Crystal	Space group	System	Theory	Remark	Result
interface of silver niobate with YIn0.5Sc0.5O3 (substrate: SrZr0.75Hf0.25O3(001))	-	-	an ML model of a dielectric-dependent hybrid + spin-orbit coupling	this method failed a lab check	Ev(AgNbO3) - Ev(YSc0.5In0.5O3) 0.90 eV
monoclinic V2Ti2LaN5	C2/m	-	ML-DFT (PBEsol)	-	K0 234 GPa
HoAlSi4	Cmmm	-	ML-DFT (r2SCAN)	-	ρ(300 K) 21.7 μΩ cm
rhombohedral WLi6O6	R-3	(11-23) surface, from the bulk band edges	ML-DFT (r2SCAN)	-	ionization potential 5.60 eV
orthorhombic PtOs	C2221	(510) surface	ML-DFT (r2SCAN)	-	surface formation energy 2.41 J m⁻²
tetragonal Mn4ZnS5	I-4m2	temperature: 300	ML-r²SCAN+rVV10	-	average lattice thermal conductivity κL at 300 K without isotope scattering (Boltzmann transport equation, r2SCAN) 15.1 W/m-K
Ru(0001) on BeO(10−10) (wurtzite structure)	-	-	ML-r²SCAN+rVV10	this method failed a lab check	W_sep 0.91 J m⁻²
rhombohedral KHoS2(10-11)/hexagonal sodium phosphide (0001), fit 2	-	-	ML-r²SCAN+rVV10 with HSE06 band edges	4f levels left out	Ev(KHoS2) - Ev(Na3P) -2.06 eV
Li2TlYbBr6	R-3	-	ML-r²SCAN+rVV10	-	mh 2.03 m_0
rhombohedral MnCaSe2	R-3m	-	ML-DD-r²SCANH with spin-orbit coupling	-	predicted VBM–CBM gap 2.99 eV
Ruddlesden–Popper Ru2Sr3O7	Ccce	(001) surface	ML-DFT (r2SCAN)	-	surface formation energy 1.13 J m⁻²
orthorhombic CuLa2SbS5	Pnma	-	ML-r²SCAN+rVV10	-	modulus of elasticity in shear 32.9 GPa
orthorhombic Ga2CdGeAs3P	Pmn21	-	ML-r²SCAN+rVV10	-	ΔEf -0.29 eV/atom
trigonal silicon nitride (10-10) covered by orthorhombic tungsten diphosphide (111)	-	-	ML-r²SCAN+rVV10 with HSE06 band edges	this method failed a lab check	electron injection barrier 4.13 eV
triclinic SrEr2As2Ir	P1	(245) surface	ML-RPBE	-	RPBE adsorption energy of H -0.70 eV
tetragonal AlInAs2(001) [zincblende (100)] covered by L12-ordered CuAu3(100)	-	-	ML-r²SCAN+rVV10 with HSE06 band edges	this method failed a lab check	electron injection barrier 0.69 eV
monoclinic lead sesquioxide (10-2) covered by rhombohedral PtTe(0001)	-	-	ML-r²SCAN+rVV10 with HSE06 band edges	this method failed a lab check	electron injection barrier 0.46 eV
monoclinic Hf3N4	C2/c	-	ML-r²SCANh	without LO-TO splitting	maximum zone-center phonon frequency (no LO-TO splitting) 781 cm⁻¹
rhombohedral Ru2Cr2O11	R32	-	ML-r²SCAN+U+rVV10	-	predicted VBM–CBM gap 0.83 eV
Cu2InGaO4	P-3m1	Al on In's site	ML-r²SCAN with HSE06 band edges	further charges may be stable	trap level Et − Ev (0/−1) 2.20 eV
film of largely disordered AuCo on alumina	-	-	ML-DFT (r2SCAN)	a learned potential made the glass	unrelaxed interfacial separation energy per unit area 0.87 J m⁻²
a-(SnO2)0.795(Nb2O5)0.205	-	-	ML-r²SCAN+rVV10	a learned potential made the glass	energy of formation -2.13 eV/atom
tetragonal Zn4Pt3Sr2Sb	P-4m2	-	ML-DFT (r2SCAN)	-	free-carrier plasma frequency 3.95 eV
tetragonal copper gallium sulfide (110)/tetragonal magnesium hydride (110), fit 2	-	-	ML-r²SCAN+rVV10 with HSE06 band edges	-	Ev(CuGaS2) - Ev(MgH2) 2.10 eV